About these data: all values are estimated by a machine-learned model of the named method and are neither calculated nor measured. Some random noise has been added.

According to surrogate r2SCAN, the work of separation after relaxation for Mo(110) on tetragonal zirconia-structured ZrO2(001) with 12.2 C atoms per square nanometre trapped beneath the film (remark: not checked against measurements) equals 0.2 J m⁻².
For a layer of Pb(111) on a substrate of MgF2(110) with 5.1e14 atoms/cm² of O sandwiched between them (remark: not checked against measurements), the relaxed interfacial work of separation at the surrogate r2SCAN level of theory is 0.7 J m⁻².
[surrogate r2SCAN+rVV10] The work of adhesion (energy per area to part the interface into relaxed surfaces, leaving the impurity where the energy is lower) for the NiAl(110)/Mo2C(111) interface with F at an areal density of 6.1 nm^-2 (remark: this method has passed no lab check, and failed one on pairs that react) is about 1.3 J m⁻².
Note on a layer of Cd(0001) on a substrate of HfC(001) with N impurities at 9.3e14 cm⁻² sandwiched between them (remark: this method has passed no lab check, and failed one on pairs that react): interfacial work of separation with surrogate r2SCAN+rVV10 is 0.93 J m⁻².
The surrogate r2SCAN+rVV10 prediction for the work of separation after relaxation of the interface between Li(110) and Ta2C(0001) containing P at 9.2 atoms per nm² (remark: this method has passed no lab check, and failed one on pairs that react) is 2.4 J m⁻².
Property: interfacial work of separation (both surfaces relaxed, impurity retained by the one that binds it more strongly); system: the interface between Co(0001) and YOF(0001) containing 5.4e14 Cl atoms per square centimetre (remark: this method failed a lab check: a work of adhesion's change between two substrates); surrogate r2SCAN+rVV10 value: 0.4 J m⁻².
The surrogate r2SCAN relaxed adhesion energy (work per area to split the interface, minimized over which surface keeps the impurity) for the interface between Ir(111) and Sr-terminated SrHfO3(010) containing P at 10.0 atoms per nm² (remark: not checked against measurements) is 0.4 J m⁻².
Using surrogate r2SCAN, we find that the work of separation (relaxed, with the impurity staying on whichever surface gives the lower energy) for the Co(0001)/Sn-terminated SrSnO3(010) interface after the addition of S at 6.1 atoms per nm² (remark: not checked against measurements) is 0.1 J m⁻².
Density functional theory with surrogate r2SCAN+rVV10 puts the relaxed separation work for the Au(111)-on-IrO2(110) interface carrying F at 13.3 atoms per nm² (remark: this method has passed no lab check, and failed one on pairs that react) at 2.2 J m⁻².
At the surrogate r2SCAN level, the film-substrate work of separation (including relaxation, with the impurity remaining on the surface where it is more stable) for a film of Zn(0001) on HfSi(111) with 3.1 atoms/nm² of O at the interface (remark: not checked against measurements) is about 1.06 J m⁻².
For the relaxed work of separation (cost per unit area of detaching the film, with the impurity on the more favourable face) of the TiN(001)/Si2N2O(110) interface after the addition of 11.9 atoms/nm² of Mn (remark: not checked against measurements), surrogate r2SCAN yields 2.5 J m⁻².
For the interfacial work of separation for the Ca(111)/ScB2(10-11) interface after the addition of O at 1.33 monolayer coverage (remark: this method has passed no lab check, and failed one on pairs that react), the surrogate r2SCAN+rVV10 value is 1.45 J m⁻².
If surrogate r2SCAN is used for an interface holding Si at a coverage of 0.15 ML between Ni(111) and BaF2(111) (remark: not checked against measurements), the resulting interfacial work of separation is 0.3 J m⁻².
The interfacial work of separation (both surfaces relaxed, impurity retained by the one that binds it more strongly) obtained with surrogate r2SCAN+rVV10 for the Ga(010)/WSi2(101) boundary decorated with S at a dose of 7.4e14 cm^-2 (remark: this method has passed no lab check, and failed one on pairs that react) is about 0.9 J m⁻².
The surrogate r2SCAN relaxed interfacial work of separation for the Ce(111)/PtCoO2(11-20) junction incorporating 9.2e14 Zr atoms per square centimetre (remark: not checked against measurements) is 1.9 J m⁻².
The surrogate r2SCAN+rVV10 value of the work of separation after relaxation for Cu(001) on corundum-structured Al2O3(11-20) with an amount of F equivalent to 0.27 ML between them (remark: this method failed a lab check: a work of adhesion's change between two substrates) is 1.96 J m⁻².
The surrogate r2SCAN+rVV10 result for the relaxed work of separation of In(101) on CeO2(111) with 7.9e14 O atoms per square centimetre between them (remark: this method failed a lab check: a work of adhesion's change between two substrates) is 1.3 J m⁻².
